Machine-learning estimates, not calculations

{"formula": "hexagonal Lu (10-10) with a monoclinic TaAs2 (20-1) overlayer", "xc": "surrogate r2SCAN+rVV10", "work of separation [J/m²]": 3.2}
{"formula": "tetragonal CuAl2 (101) with a hexagonal NbB2 (0001) overlayer", "xc": "surrogate r2SCAN+rVV10", "work of separation [J/m²]": 4.1}
{"formula": "cubic NdHg (110) with a cubic ZrRu (110) overlayer", "xc": "surrogate r2SCAN+rVV10", "work of separation [J/m²]": 2.7}
{"formula": "tetragonal Hf2Ge (101) with a tetragonal CoSn2 (101) overlayer", "xc": "surrogate r2SCAN+rVV10", "work of separation [J/m²]": 3}
{"formula": "P6/mmm YSi2(10-10) on I-42d CuBSe2(110)", "xc": "surrogate r2SCAN+rVV10", "remark": "this method failed a lab check: work of separation", "work of separation [J/m²]": 0.5}
{"formula": "P6/mmm BaAg5(0001) on C2/m Ni3Sn4(100)", "xc": "surrogate r2SCAN+rVV10", "work of separation [J/m²]": 2}
{"formula": "orthorhombic P2O5 (100) with a rhombohedral PdCoO2 (0001) overlayer", "xc": "surrogate r2SCAN+rVV10", "remark": "this method failed a lab check: work of separation", "work of separation [J/m²]": 0.8}
{"formula": "Pn-3m Ag2O(110) on Fm-3m BaO(100)", "xc": "surrogate r2SCAN+rVV10", "work of separation [J/m²]": 1.3}